Machine-learning estimates, not calculations

{"formula": "I4_1md NbP(001) covered by Pm-3m HfRu(110)", "xc": "ML-r2SCAN+rVV10", "work of separation [J/m^2]": 4.2}
{"formula": "R-3m AgScO2(01-12) covered by I4/mcm Hf2Si(101)", "xc": "ML-r2SCAN+rVV10", "remark": "this method failed a lab check: work of separation", "work of separation [J/m^2]": 2.3}
{"formula": "C2/c MgGeO3(110) covered by Fm-3m Au(111)", "xc": "ML-r2SCAN+rVV10", "remark": "this method failed a lab check: work of separation", "work of separation [J/m^2]": 0.6}
{"formula": "Pnma MoGe2(001) on P4/nmm Ba2OTe(001)", "xc": "ML-r2SCAN+rVV10", "remark": "this method failed a lab check: work of separation", "work of separation [J/m^2]": 0.7}
{"formula": "R-3m RbErS2(10-14) covered by P6_3/mmc Hf(10-10)", "xc": "ML-r2SCAN+rVV10", "remark": "this method failed a lab check: work of separation", "work of separation [J/m^2]": 1.3}
{"formula": "Cmce CoGe2(201) on Cmcm YGe(001)", "xc": "ML-r2SCAN+rVV10", "work of separation [J/m^2]": 2.2}
{"formula": "Fm-3m PbF2(111) covered by Fd-3m YNi2(111)", "xc": "ML-r2SCAN+rVV10", "remark": "this method failed a lab check: work of separation", "work of separation [J/m^2]": 1.9}
{"formula": "P6_3/mmc La(0001) covered by Pm-3n Nb3Ge(111)", "xc": "ML-r2SCAN+rVV10", "work of separation [J/m^2]": 2.8}
{"formula": "I4_1/amd HfSiO4(110) covered by P6_3/mmc Hf(10-10)", "xc": "ML-r2SCAN+rVV10", "remark": "this method failed a lab check: work of separation", "work of separation [J/m^2]": 2}
{"formula": "P4/nmm WO3(001) covered by Pm-3n Nb3Sn(100)", "xc": "ML-r2SCAN+rVV10", "remark": "this method failed a lab check: work of separation", "work of separation [J/m^2]": 2.7}
{"formula": "Fm-3m Rb2SnCl6(100) covered by Pna2_1 MgSiN2(010)", "xc": "ML-r2SCAN+rVV10", "work of separation [J/m^2]": 0.4}
{"formula": "I4_1md TaP(103) covered by Pm-3n V3Si(100)", "xc": "ML-r2SCAN+rVV10", "work of separation [J/m^2]": 3.4}
{"formula": "Pm-3m ScAl3(100) covered by Pm-3m ScRh3(111)", "xc": "ML-r2SCAN+rVV10", "work of separation [J/m^2]": 4.3}
{"formula": "Pm-3m TiIr3(100) covered by Pnnm CuSe2(101)", "xc": "ML-r2SCAN+rVV10", "work of separation [J/m^2]": 3.5}
{"formula": "C2/c GdNbO4(110) covered by Fm-3m Au(110)", "xc": "ML-r2SCAN+rVV10", "remark": "this method failed a lab check: work of separation", "work of separation [J/m^2]": 0.9}
{"formula": "P6/mmm AlB2(10-11) covered by P-6m2 TaN(10-11)", "xc": "ML-r2SCAN+rVV10", "work of separation [J/m^2]": 3.4}
{"formula": "P4/mmm TiAl(001) covered by P4_2/mnm CrO2(110)", "xc": "ML-r2SCAN+rVV10", "work of separation [J/m^2]": 5.4}
{"formula": "P3_121 GaPO4(10-10) covered by P6_3/mmc Ti3Al(10-10)", "xc": "ML-r2SCAN+rVV10", "remark": "this method failed a lab check: work of separation", "work of separation [J/m^2]": 2.3}
{"formula": "I4/mmm Pa(110) covered by Fm-3m Ir(100)", "xc": "ML-r2SCAN+rVV10", "work of separation [J/m^2]": 6.6}
{"formula": "film of Au(001) on Y2O3(110)", "xc": "ML-r2SCAN+rVV10", "remark": "this method failed a lab check: a work of adhesion's change between two substrates", "work of separation [J/m^2]": 1}
{"formula": "Pnma PdGe(101) covered by Pm-3n V3Si(110)", "xc": "ML-r2SCAN+rVV10", "work of separation [J/m^2]": 4.1}
{"formula": "P4/mmm CuAu(001) covered by P4_2/mnm TaO2(100)", "xc": "ML-r2SCAN+rVV10", "work of separation [J/m^2]": 1.7}
{"formula": "Pm-3m ZrRh3(111) covered by P6/mmm YCu5(0001)", "xc": "ML-r2SCAN+rVV10", "work of separation [J/m^2]": 4.3}
{"formula": "Pm-3m CsHgF3(100) covered by Fm-3m ThSe(100)", "xc": "ML-r2SCAN+rVV10", "remark": "this method failed a lab check: work of separation", "work of separation [J/m^2]": 4.2}